Estimated by a model fitted to DFT

{"compound": "Co2AlSi2 (11-20)/Cu (111)", "method": "ML-predicted r²SCAN+rVV10", "interfacial work of separation [J/m²]": 3.26}
{"compound": "TiSi2 (001) (Fddd)/cubic CuI (110)", "method": "ML-predicted r²SCAN+rVV10", "remark": "this method failed a lab check: work of separation", "interfacial work of separation [J/m²]": 1.27}
{"compound": "CoAl(110) on VN(110) (rock salt structure)", "method": "ML-predicted r²SCAN+rVV10", "remark": "this method has passed no lab check, and failed one on pairs that react", "interfacial work of separation [J/m²]": 3.58}
{"compound": "Hf5Si3 (10-11)/TbVO4 (100)", "method": "ML-predicted r²SCAN+rVV10", "remark": "this method failed a lab check: work of separation", "interfacial work of separation [J/m²]": 2.08}
{"compound": "CuAu (101) coating on YAlO3 (010)", "method": "ML-predicted r²SCAN+rVV10", "remark": "this method failed a lab check: a work of adhesion's change between two substrates", "interfacial work of separation [J/m²]": 1.64}
{"compound": "Nb3B4 (001)/Ru (0001)", "method": "ML-predicted r²SCAN+rVV10", "interfacial work of separation [J/m²]": 4.93}
{"compound": "DyH2 (111)/K3Bi (0001)", "method": "ML-predicted r²SCAN+rVV10", "remark": "this method failed a lab check: work of separation", "interfacial work of separation [J/m²]": 0.51}
{"compound": "NiMnSb (110)/BeS (110)", "method": "ML-predicted r²SCAN+rVV10", "remark": "this method failed a lab check: work of separation", "interfacial work of separation [J/m²]": 0.72}
{"compound": "P-4m2 AlGaAs2(100) [zincblende (110)] on Pm-3m BaZrO3(100)", "method": "ML-predicted r²SCAN+rVV10", "interfacial work of separation [J/m²]": 1.11}
{"compound": "Ti3Al (0001)/SrY2O4 (100)", "method": "ML-predicted r²SCAN+rVV10", "remark": "this method failed a lab check: work of separation", "interfacial work of separation [J/m²]": 1.15}
{"compound": "Re (0001)/Pt3Ge (211)", "method": "ML-predicted r²SCAN+rVV10", "interfacial work of separation [J/m²]": 4.34}
{"compound": "Li3N (11-20)/CuScS2 (11-20)", "method": "ML-predicted r²SCAN+rVV10", "interfacial work of separation [J/m²]": 1.95}